Estimates from a network trained on simulations for possibly hypothetical materials (not calculations).

ML-r2SCAN run on YAg(SeO4)2 (R-3, #148) finished: valence-band hole effective mass = 7 mₑ
ML-r2SCAN run on AcBi2O4Cl (P4/mmm, #123) finished: valence-band hole effective mass = 1.3 mₑ
ML-r2SCAN+U+rVV10 run on K2MnCrCoCl9 (P-1, #2) finished: valence-band hole effective mass = 7 mₑ
ML-r2SCAN run on Cs3Ir2O6 (Pnma, #62) finished: valence-band hole effective mass = 10 mₑ
ML-r2SCAN run on K3Tl(SO4)2 (P-3m1, #164) finished: valence-band hole effective mass = 3.2 mₑ
ML-r2SCAN run on In2Cr2TiO6 (C2/m, #12) finished: valence-band hole effective mass = 0.6 mₑ
ML-r2SCAN run on K3ThF7 (R3m, #160) finished: valence-band hole effective mass = 15 mₑ
ML-r2SCAN+rVV10 run on BeLaSbSe3 (Pnma) finished: valence-band hole effective mass = 0.6 mₑ
ML-r2SCAN+rVV10 run on Cs2RbGaSb2 (Ibam) finished: valence-band hole effective mass = 1.1 mₑ
ML-r2SCAN run on RbInO2 (C2/c, #15) finished: valence-band hole effective mass = 4 mₑ
ML-r2SCAN+rVV10 run on C2H8Li2N8O8 (P2_1/c, #14) finished: valence-band hole effective mass = 11 mₑ
ML-r2SCAN+rVV10 run on Tl3Sr2NpSe6 (C2/m, #12) finished: valence-band hole effective mass = 1.0 mₑ
ML-r2SCAN, without spin-orbit coupling, averaged at 300 K, over all directions run on SrCa7S8 (I4/m, #87) finished: direction-averaged hole mass = 0.9 mₑ
ML-r2SCAN run on Sc2Ca2O7 (Fd-3m, #227) finished: valence-band hole effective mass = 2.0 mₑ
ML-r2SCAN+rVV10 run on Cs2Ag2HfS4 (C222, #21) finished: valence-band hole effective mass = 1.2 mₑ
ML-r2SCAN run on Gd3GaO6 (R-3, #148) finished: valence-band hole effective mass = 5 mₑ
ML-r2SCAN run on Li2AgAsS4 (I-42m, #121) finished: valence-band hole effective mass = 1.3 mₑ
ML-r2SCAN+U run on NiZr2O5 (P-1, #2) finished: valence-band hole effective mass = 5 mₑ
ML-HSE06 with spin-orbit coupling where it matters, averaged at 300 K, over all directions run on InAl2P3 (Pmmn, #59) finished: average hole effective mass (HSE06) = 0.6 mₑ
ML-r2SCAN run on NaCaRhH6 (Cmc21) finished: valence-band hole effective mass = 4 mₑ
ML-r2SCAN run on Ca4AsNSe (Cmcm) finished: valence-band hole effective mass = 0.5 mₑ
ML-r2SCAN run on KHTeO3 (P-1) finished: valence-band hole effective mass = 3.0 mₑ
ML-r2SCAN+U+rVV10 run on CsPb2MnBr8 (P212121) finished: valence-band hole effective mass = 2.6 mₑ
ML-r2SCAN+rVV10 run on C26H16N8O2 (P-1, #2) finished: valence-band hole effective mass = 6 mₑ
ML-r2SCAN run on CaSiF6 (R-3m) finished: valence-band hole effective mass = 3.1 mₑ
ML-r2SCAN+rVV10 run on Rb2Sc2Se3S (P3m1, #156) finished: valence-band hole effective mass = 0.7 mₑ
ML-r2SCAN+rVV10 run on C8H10N4NiO6S2 (P-1, #2) finished: valence-band hole effective mass = 7 mₑ
ML-r2SCAN+rVV10 run on ZrTl2I3Cl3 (P-1, #2) finished: valence-band hole effective mass = 1.1 mₑ
ML-r2SCAN+rVV10 run on Sn6Ge7Te10S3 (R3, #146) finished: valence-band hole effective mass = 0.20 mₑ
ML-r2SCAN+rVV10 run on Li2MoS4 (I-42m) finished: valence-band hole effective mass = 1.5 mₑ
ML-r2SCAN+rVV10 run on As16H13NO7V (P-1, #2) finished: valence-band hole effective mass = 15 mₑ
ML-r2SCAN+U run on CaZn7Fe2Mo3O19 (C2/m, #12) finished: valence-band hole effective mass = 15 mₑ